Formula, Space group, Method, Hole effective mass [m0]
YMnInS3, #62, ML-r2SCAN, 1.86
Fr2BeZnH6, #14, ML-r2SCAN, 1.78
BaSe2O5, #14, ML-r2SCAN, 6.5
Ca3MnTc2F16, Pnnm, ML-r2SCAN+U, 36
Na2SrLiCaCd2Cl11, P3, ML-r2SCAN+rVV10, 6.4
BaSc4TaNbO12, #38, ML-r2SCAN+U, 2.62
LaGeTaO6, #149, ML-r2SCAN, 3.22
FeIn(PO4)2, #119, ML-r2SCAN+U, 2.53
PrNd2ZrIr2F21, #4, ML-r2SCAN, 38
Al10H10Cl2O, #2, ML-r2SCAN+rVV10, 2.05
CaSbAg, #62, ML-r2SCAN, 0.217
ordered Hf5.5Ti5.5NiO24, #1, ML-r2SCAN, 6.1
Li60Ta11VO60, #12, ML-r2SCAN, 11.7
LaS2, #14, ML-r2SCAN, 0.54
Ca4P6O19, #2, ML-r2SCAN, 15.0
C10H12P4OS, P-1, ML-r2SCAN+rVV10, 7.2
TlRhCl6, #5, ML-r2SCAN+rVV10, 2.85
Li4ScZn3Pb3F19, #140, ML-r2SCAN, 3.5
SeS2, #164, ML-r2SCAN+rVV10, 0.46
CaSc4O7, C2/c, ML-r2SCAN, 2.41
C14H8Cl2CuO4, #14, ML-r2SCAN+rVV10, 8.1
Sr3In2PuO9, P-3m1, ML-r2SCAN, 5.6
Ag2PtBr6, #148, ML-r2SCAN+rVV10, 2.77
CsRbCdF4, #107, ML-r2SCAN, 1.86